Y3NiIr in Cmcm was studied in ML-r²SCAN, where its Poisson ratio equals 0.354.

CaSn4Mo in Cmcm was studied in ML-r²SCAN, where its ratio of absorption cross-section to particle volume for a small sphere suspended in water at wavelengths of 700 to 1350 nm equals 4.28 μm²/μm³.

Ca3Al2Fe4Ni7 in Cm was studied in ML-r²SCAN, where its ε″ (interband, 2 eV) equals 18.6.

titanium(IV) sulfite in P21/c was studied in ML-r²SCAN, where its electronic band gap at the r2SCAN level without SOC equals 2.24 eV.

Within ML-r²SCAN, TiNiRuIr in Pmmm is found to have an ε″ (interband, 1.5 eV) of 37.2.

DySBr in Pmmn was studied in ML-r²SCAN+rVV10 shifted to the HSE06 gap, where its absorption threshold for vertical transitions at α = 1 μm⁻¹ equals 4.23 eV.

CuSbPO6 in P21/m was studied in ML-r²SCAN, where its energy spacing of the two uppermost valence bands equals 0.002 eV.

Ca3HgIrO6 in P-1 was studied in ML-r²SCAN+U shifted to the HSE06 gap, where its ideal solar cell efficiency for a 0.5 μm thick absorber with direct absorption only equals 25.6 %.

Within ML-r²SCAN, CuIrPdGe2 in I-4m2 is found to have a T_vis of a 10 nm film of 26.0 %.

Ba3Mg2Cu2 in C2/m was studied in ML-r²SCAN, where its average speed of sound equals 1.67 km/s.

In2Si2BiIrO10 in C2/c was studied in ML-HSE06, where its reflectance in the transparent region below the gap equals 0.116.

CsZnF4 in P4/mmm was studied in ML-r²SCAN, where its smallest intraband plasma frequency equals 0.73 eV.

Within ML-r²SCAN+U, FrCrF4 in P21/c is found to have a phonon free energy F_ph(200 K) of 27.1 meV per atom.

Within ML-r²SCAN, Sc3BiO in Pm-3m (remark: probably metallic, and in good metals electrons carry most of the heat) is found to have a κ_ph,min of 0.742 W m⁻¹ K⁻¹.

ScYRh6B4 in Pmmm was studied in ML-r²SCAN, where its Fermi-level density of states equals 0.324 per eV per atom.

Y3Au4Si4 in Immm was studied in ML-r²SCAN, where its ε″ (interband, 1.5 eV) equals 19.7.